{"formula": "film of Mo3Al2C (110) on SrZrN2 (10-14)", "xc": "ML-r2SCAN+rVV10 with HSE06 band edges", "remark": "this method failed a lab check", "electron barrier [eV]": -0.20}
{"formula": "film of TbZn (110) on V3NbO7 (010) (C222_1), fit 3", "xc": "ML-r2SCAN+rVV10 with HSE06 band edges", "remark": "this method failed a lab check; 4f levels left out", "electron barrier [eV]": 0.37}
{"formula": "film of Ti3AlN (100) on Cu2ZnGeTe4 (001)", "xc": "ML-r2SCAN+rVV10 with HSE06 band edges", "remark": "this method failed a lab check", "electron barrier [eV]": 0.10}
{"formula": "film of Ti2GaC (10-10) on CdTe (110)", "xc": "ML-r2SCAN+rVV10 with HSE06 band edges", "remark": "this method failed a lab check", "electron barrier [eV]": 0.06}
{"formula": "Cmcm ScSi(010) on F-43m CuI(110)", "xc": "ML-r2SCAN+rVV10 with HSE06 band edges", "remark": "this method failed a lab check", "electron barrier [eV]": 1.30}
{"formula": "film of NbP (101) on TiPtGe (110)", "xc": "ML-r2SCAN+rVV10 with HSE06 band edges", "remark": "this method failed a lab check", "electron barrier [eV]": 0.88}
{"formula": "film of NbP (001) on In2S3 (001)", "xc": "ML-r2SCAN+rVV10 with HSE06 band edges", "remark": "this method failed a lab check", "electron barrier [eV]": 0.10}
{"formula": "film of TaGe2 (0001) on rhombohedral PdTe (0001)", "xc": "ML-r2SCAN+rVV10 with HSE06 band edges", "remark": "this method failed a lab check", "electron barrier [eV]": 0.33}
{"formula": "film of ScNi2 (110) on SiC (100) (F-43m)", "xc": "ML-r2SCAN+rVV10 with HSE06 band edges", "remark": "this method failed a lab check", "electron barrier [eV]": 0.45}
{"formula": "film of ZrW2 (110) on BaPdS2 (010)", "xc": "ML-r2SCAN+rVV10 with HSE06 band edges", "remark": "this method failed a lab check", "electron barrier [eV]": -0.02}
{"formula": "film of ScB2 (11-20) on In4Se3 (010)", "xc": "ML-r2SCAN+rVV10 with HSE06 band edges", "remark": "this method failed a lab check", "electron barrier [eV]": 0.07}
{"formula": "film of VN (100) on SiGe (110), fit 2", "xc": "ML-r2SCAN+rVV10 with HSE06 band edges", "remark": "this method failed a lab check", "electron barrier [eV]": 0.93}
{"formula": "P4/mmm TiAl(001) on Pnma Sr2Sn(100)", "xc": "ML-r2SCAN+rVV10 with HSE06 band edges", "remark": "this method failed a lab check", "electron barrier [eV]": -0.02}
{"formula": "film of Nb (100) on Nd2O3 (0001), fit 2", "xc": "ML-r2SCAN+rVV10 with HSE06 band edges", "remark": "this method failed a lab check; 4f levels left out", "electron barrier [eV]": 1.23}
{"formula": "film of PtSn (10-11) on BiTaO4 (010)", "xc": "ML-r2SCAN+rVV10 with HSE06 band edges", "remark": "this method failed a lab check", "electron barrier [eV]": 1.73}
{"formula": "film of LaTe (100) on SnS2 (0001)", "xc": "ML-r2SCAN+rVV10 with HSE06 band edges", "remark": "this method failed a lab check", "electron barrier [eV]": 0.30}
{"formula": "film of Ni5Ge3 (001) on RhF3 (01-12)", "xc": "ML-r2SCAN+rVV10 with HSE06 band edges", "remark": "this method failed a lab check", "electron barrier [eV]": 1.54}
{"formula": "P42/mnm IrO2(101) on R-3m MgB9N(10-11)", "xc": "ML-r2SCAN+rVV10 with HSE06 band edges", "remark": "this method failed a lab check", "electron barrier [eV]": 1.54}
{"formula": "film of SrNb4O6 (001) on NaBr (100)", "xc": "ML-r2SCAN+rVV10 with HSE06 band edges", "remark": "this method failed a lab check", "electron barrier [eV]": 1.78}
{"formula": "Cmcm Zr3AlN(021) on P-4m2 Si3Ge(112) [diamond structure (110)]", "xc": "ML-r2SCAN+rVV10 with HSE06 band edges", "remark": "this method failed a lab check", "electron barrier [eV]": 0.38}
{"formula": "film of Al (100) on SrCl2 (111)", "xc": "ML-r2SCAN+rVV10 with HSE06 band edges", "remark": "this method failed a lab check", "electron barrier [eV]": 2.64}
{"formula": "film of MoP (0001) on PbF2 (110)", "xc": "ML-r2SCAN+rVV10 with HSE06 band edges", "remark": "this method failed a lab check", "electron barrier [eV]": 1.97}
{"formula": "Fm-3m LaTe(100) on P4/mmm TlAlF4(001)", "xc": "ML-r2SCAN+rVV10 with HSE06 band edges", "remark": "this method failed a lab check", "electron barrier [eV]": 0.81}
{"formula": "film of LaB6 (111) on MgSe (100)", "xc": "ML-r2SCAN+rVV10 with HSE06 band edges", "remark": "this method failed a lab check", "electron barrier [eV]": 0.81}